Rough figures, taken from calculations and perturbed at random

[approximate HSE06] zinc-blende GaP, vacancy on the P sublattice directly beside a single Zn atom replacing Ga (remark: v_P can rearrange into a lower defect): binding energy for all-neutral constituents = 2.56 eV
[approximate HSE06] hafnon, HfSiO4, F on O's site next to F on O's site (remark: F_O–F_O(0) has rearranged away from the named sites; the host may rearrange around F_O–F_O(0)): binding energy, neutral complex from neutral partners = 2.27 eV
[approximate HSE06] wurtzite AlN, Si_Al-Y_Al complex: Fermi-level-dependent binding energy at the valence band's top = -0.17 eV
[approximate HSE06] wurtzite ZnO [P63mc], nearest-neighbour configuration of Na substituting for Zn and a vacant Zn site (remark: a level of Na_Zn may be missing): binding energy (positive if they attract) (Na_Zn(-1) + v_Zn(-2) → Na_Zn–v_Zn(-3)) = -0.83 eV
[approximate HSE06] beta-Ga2O3 [C2/m], Al on Ga's site next to a vacancy of Ga (remark: the host may rearrange around Al_Ga–v_Ga(-2); Al_Ga–v_Ga can rearrange into a lower defect; the host may rearrange around v_Ga(-2); v_Ga can rearrange into a lower defect): binding energy (positive if they attract) (Al_Ga(0) + v_Ga(-2) → Al_Ga–v_Ga(-2)) = 0.3 eV
[approximate HSE06] zinc-blende GaAs, vacancy of Ga next to interstitial H (remark: v_Ga–H_i can rearrange into a lower defect; v_Ga can rearrange into a lower defect): charge-neutral pair binding energy = 2.98 eV
[approximate HSE06] Hf0.5Zr0.5O2 in hafnia's polar orthorhombic form, with Hf and Zr in alternate (001) planes, La_Hf-W_Hf pair: binding energy of the 0 complex = 0.41 eV
[approximate HSE06] silicon, complex of a Ga_Si substitution and Sn replacing a Si atom: binding energy for E_F pinned at the conduction band's bottom = -0.15 eV
[approximate HSE06] h-BN, Be-on-B substitution immediately neighbouring a vacancy left by a missing N atom: energy released by the reaction Be_B(-1) + v_N(+1) → Be_B–v_N(0) = 3 eV
[approximate HSE06] ZB InP, oxygen on the phosphorus site paired with a vacancy on the indium site (remark: O_P–v_In can rearrange into a lower defect; v_In(0) can rearrange into a lower defect; the host may rearrange around v_In(0); v_In can rearrange into a lower defect): binding energy for all-neutral constituents = 1.96 eV
[approximate HSE06] monoclinic HfO2, F on O's site next to Sr on Hf's site: binding energy (positive if they attract) (Fermi level at the conduction band's bottom) = 0.83 eV
[approximate HSE06] rutile (TiO2), Mg on Ti's site next to Mg on Ti's site (remark: sensitive to the host's soft mode; Mg_Ti–Mg_Ti(-4) may not be converged): binding energy associated with Mg_Ti(-2) + Mg_Ti(-2) → Mg_Ti–Mg_Ti(-4) = 0 eV